Task: estimate the ML-r2SCAN result for the amorphous SiO2/HfO2 interface with 3.6×10¹⁴ thallium atoms per cm² added as an oxide layer (remark: a learned potential made the glass; this method failed a lab check; the HfO2 is largely crystalline).
Answer: ΔVth -1.157 V

Task: estimate the ML-r²SCAN with HSE06 band edges result for Te(i) in cubic In3(PO4)2 in I-43d (at the defect's most favorable μ limit) (remark: further charges may be stable).
Answer: formation energy with the Fermi level at midgap 3.28 eV

Task: estimate the ML-r²SCAN+rVV10 result for the (310) surface of Ni4CdSb12 in Im-3.
Answer: surface energy γ 0.67 J/m2

Q: What does ML-r²SCAN with hybrid band edges give for amorphous Nb0.9Ti0.1O2.45/Si (remark: a learned potential made the glass; this method failed a lab check)?
A: The ΔEc (Nb0.9Ti0.1O2.45 relative to Si) is 0.17 eV.

Q: What does ML-r²SCAN+rVV10 give for the (11-3) surface of K4Mg2SnSb4 in P1?
A: The surface energy γ is 0.40 J/m2.

Task: estimate the ML-r²SCAN+rVV10 with HSE06 band edges result for Fm-3m Rh(100) on P-42m AgIn5Se8(001) (remark: this method failed a lab check).
Answer: Schottky barrier Φn 0.59 eV

Q: What does ML-HSE06 give for N on O's site in B6O in R-3m (remark: further charges may be stable)?
A: The (0/-) level relative to the valence band maximum is 1.31 eV.

Q: What does ML-HSE06 give for monoclinic K2Mg(CN3)2·4H2O in P2_1/c?
A: The estimated energy band gap is 5.97 eV.

Task: estimate the ML-r²SCAN with HSE06's shift result for amorphous In53Mg35Ga8Zn4 oxide (remark: a learned potential made the glass; this method failed a lab check).
Answer: estimated Eg (Tauc) 2.50 eV

Task: estimate the ML-r²SCAN+rVV10 result for amorphous La38.8Hf2.9O46.6N11.7 (remark: a learned potential made the glass).
Answer: E_form -3.17 eV atom⁻¹

Task: estimate the ML-r2SCAN result for tetragonal MgTe4AgAl2 in P4/mmm.
Answer: bulk modulus B 52 GPa

Q: What does ML-r2SCAN give for amorphous Zr58S42 oxide (remark: a learned potential made the glass)?
A: The static dielectric constant is 12.3.

Task: estimate the ML-r²SCAN+D3 result for amorphous GeSbTe8 (remark: a learned potential made the glass).
Answer: E_form 0.07 eV atom⁻¹

Q: What does ML-r²SCAN+rVV10 give for monoclinic thallium neptunium bismuth sulfide (TlNp2BiS8) in Cm?
A: The valence-band hole effective mass is 2.62 m0.

Task: estimate the ML-r2SCAN result for monoclinic intermetallic LaYAgAu in Cm.
Answer: bulk modulus B 67 GPa

Task: estimate the ML-r²SCAN+rVV10 result for a film of Tl(0001) on Ta-terminated Ta2B(001) (remark: this method failed a lab check).
Answer: work of separation W_sep 2.24 J/m2

Task: estimate the ML-r²SCAN+rVV10 with HSE06 band edges result for monolayer antimonene on CoSi2(110) (remark: this method failed a lab check).
Answer: Schottky barrier Φn 0.84 eV

Q: What does ML-r2SCAN give for monoclinic potassium tantalum niobium oxide (K6TaNbO8) in Cm?
A: The valence-band hole effective mass is 15.2 m0.

Q: What does ML-r²SCAN+U give for orthorhombic yttrium thorium chromium oxide (Y3Th2Cr3O12) in Pnma?
A: The conduction-band effective mass is 3.4 m0.

Q: What does ML-r²SCAN on a learned potential's paths give for calcium vacancy (v(Ca)) diffusion in triclinic barium calcium vanadium oxide (BaCa3V2O10) in P-1 (ion charge: 2, path: the easiest)?
A: The migration energy is 1.28 eV.

Q: What does ML-r²SCAN+rVV10 give for amorphous SrNH (atomic ratio Sr:N:H = 53:41:6, 2.984 g/cc) (remark: a learned potential made the glass)?
A: The E_form is -0.59 eV atom⁻¹.

Q: What does ML-r2SCAN give for In and Pa on each other's sites in Sr2InPaO6 in P21/c (charge: 0)?
A: The E_f (close antisite pair) is 0.83 eV.

Q: What does ML-r²SCAN+rVV10 give for a film of Au(111) on ZrSi2(001) (remark: this method failed a lab check)?
A: The work of separation W_sep is 2.51 J/m2.

Q: What does ML-r2SCAN give for YCo3 on β-Ga2O3(100)?
A: The interfacial energy is -2.90 J/m2.